compound, theory, remark, result
InAs–In₀.₄₃₇₅Al₀.₅₆₂₅As₀.₃₁₂₅Sb₀.₆₈₇₅ heterointerface on a (001) In₀.₂₅Al₀.₇₅Sb substrate, ML-HSE06 + spin-orbit coupling, this method failed a lab check, E_c(In₀.₄₃₇₅Al₀.₅₆₂₅As₀.₃₁₂₅Sb₀.₆₈₇₅) - E_c(InAs) 1.0 eV
In₀.₃₁₂₅Ga₀.₆₈₇₅As₀.₇₅Sb₀.₂₅–CdₓMg₁₋ₓS (x = 0.0625) heterointerface on a (001) InP substrate, ML-HSE06 + spin-orbit coupling, this method failed a lab check, E_c(Cd₀.₀₆₂₅Mg₀.₉₃₇₅S) - E_c(In₀.₃₁₂₅Ga₀.₆₈₇₅As₀.₇₅Sb₀.₂₅) 0.9 eV
In₀.₃₁₂₅Ga₀.₆₈₇₅As₀.₁₈₇₅Sb₀.₈₁₂₅–ZnₓMg₁₋ₓSe (x = 0.3125) heterointerface on a (001) InAs₀.₆₂₅Sb₀.₃₇₅ substrate, ML-HSE06 + spin-orbit coupling, this method failed a lab check, E_c(Zn₀.₃₁₂₅Mg₀.₆₈₇₅Se) - E_c(In₀.₃₁₂₅Ga₀.₆₈₇₅As₀.₁₈₇₅Sb₀.₈₁₂₅) 0.5 eV
Ge/Zn0.375Mg0.625S0.4375Se0.5625 on Si0.4375Ge0.5625(001), ML-HSE06 + spin-orbit coupling, this method failed a lab check, E_c(Zn₀.₃₇₅Mg₀.₆₂₅S₀.₄₃₇₅Se₀.₅₆₂₅) - E_c(Ge) 0.2 eV